Estimates for ideal, clean interfaces

* P42/mnm MoO2(100) on Pm-3m TbMg(110): estimated r2SCAN+rVV10 work of separation per unit area 3.5 J m-2
* magnesium dititanate (110) covered by magnesium silicon nitride (010): estimated r2SCAN+rVV10 work of separation per unit area 2.2 J m-2
* lanthanum tristannide (100) covered by MgAu(100): estimated r2SCAN+rVV10 work of separation per unit area 2.1 J m-2
* Nb$_{21}$S$_{8}$(110) covered by BaPd(010): estimated r2SCAN+rVV10 work of separation per unit area 1.8 J m-2
* Pm-3m NbIr3(100) on R-3m KPrS2(10-14): estimated r2SCAN+rVV10 (remark: this method failed a lab check: work of separation) work of separation per unit area 1.7 J m-2
* lithium chloride (100) covered by PdCu$_{3}$(100): estimated r2SCAN+rVV10 (remark: this method failed a lab check: work of separation) work of separation per unit area 0.5 J m-2
* SrHg(100) covered by molybdenum mononitride (10$\bar{1}$0): estimated r2SCAN+rVV10 work of separation per unit area 2.2 J m-2
* niobium tetratelluride (110) covered by ditantalum boride (101): estimated r2SCAN+rVV10 work of separation per unit area 2.6 J m-2
* Ti$_{3}$Ge(101) covered by vanadium aluminum carbide (0001): estimated r2SCAN+rVV10 work of separation per unit area 4.3 J m-2
* lanthanum fluoride selenide (10$\bar{1}$0) covered by technetium(10$\bar{1}$0): estimated r2SCAN+rVV10 (remark: this method failed a lab check: work of separation) work of separation per unit area 0.7 J m-2
* RbErO$_{2}$(0001) covered by zirconium molybdate (11$\bar{1}$): estimated r2SCAN+rVV10 work of separation per unit area 0.6 J m-2
* TaIr$_{3}$(100) covered by LiGa(111): estimated r2SCAN+rVV10 work of separation per unit area 3.8 J m-2
* tantalum phosphide (101) covered by iridium oxide (110): estimated r2SCAN+rVV10 work of separation per unit area 3.1 J m-2
* barium hexafluorotitanate (10$\bar{1}$0) covered by Nb$_{3}$Te(100): estimated r2SCAN+rVV10 (remark: this method failed a lab check: work of separation) work of separation per unit area 0.8 J m-2
* titanium disilicide (010) [Fddd] covered by vanadium(110): estimated r2SCAN+rVV10 work of separation per unit area 4 J m-2
* gallium arsenide (110) covered by Na$_{2}$HgO$_{2}$(110): estimated r2SCAN+rVV10 work of separation per unit area 0.5 J m-2
* RuGa$_{2}$(010) covered by barium hexafluoronickelate(IV) (11$\bar{2}$0): estimated r2SCAN+rVV10 work of separation per unit area 2.3 J m-2
* P63/mmc NiSb(10-11) on I-4 Zr3Te(101): estimated r2SCAN+rVV10 work of separation per unit area 3 J m-2
* chromium(III) chloride (0001) covered by trigonal lanthanum oxide (0001): estimated r2SCAN+rVV10 work of separation per unit area 0.3 J m-2
* Cmcm YSi(010) on F-43m TiNiSn(110): estimated r2SCAN+rVV10 (remark: this method failed a lab check: work of separation) work of separation per unit area 2.5 J m-2
* Fd-3m Fe3O4(100) on P4/mmm Ba2Nb5O9(001): estimated r2SCAN+rVV10 work of separation per unit area 2 J m-2
* Mo(110) on Ti-ended Ti2AlC(0001) (211 MAX structure): estimated r2SCAN+rVV10 (remark: this method has passed no lab check, and failed one on pairs that react) interface separation energy 5.4 J m-2
* P63cm YInO3(10-10) on I-4m2 KGa3(112): estimated r2SCAN+rVV10 work of separation per unit area 1 J m-2
* LaAsTe(001) covered by manganese aluminum (201): estimated r2SCAN+rVV10 (remark: this method failed a lab check: work of separation) work of separation per unit area 1.5 J m-2